{"compound": "(021)-oriented PdNb2Ta surface", "space_group": "Pm", "method": "an ML model of the study of adsorption in HSE06+D4 (starting from r2SCAN's structures)", "H adsorption energy (HSE06+D4) [eV]": -1.21}
{"compound": "(001)-oriented Rb2Cs3Br2O surface", "space_group": "I4/mmm", "method": "ML-RPBE", "DFT-RPBE CH3 adsorption energy [eV]": 0.91}